Output of a DFT surrogate (not first-principles results).

We ran ML-r²SCAN+rVV10 on Nb₃PoI₇ in No. 156 and found that its hole mass is 5.5 m_e.
We ran ML-r²SCAN on Zn₃Au₄O₆F₆ in No. 217 and found that its hole mass is 6.3 m_e.
We ran ML-r²SCAN+U on P₄OF₁₁ in No. 4 and found that its hole mass is 7.1 m_e.
When SnH4 in P212121 is calculated with ML-r²SCAN+rVV10, the hole mass is 2.20 m_e.
We ran ML-r²SCAN+rVV10 on Cs₂HfBr₆ in No. 225 and found that its hole mass is 1.67 m_e.
We ran ML-HSE06 with spin-orbit coupling where it matters, averaged at 300 K, over all directions on Ba₃ScSb₃ in No. 161 and found that its mean hole mass in HSE06 is 0.55 mₑ.
We ran ML-r²SCAN+rVV10 on NaLa2GaS5 in Cmc21 and found that its hole mass is 1.25 m_e.
We ran ML-r²SCAN on BaGa₂O₃S in No. 44 and found that its hole mass is 3.3 m_e.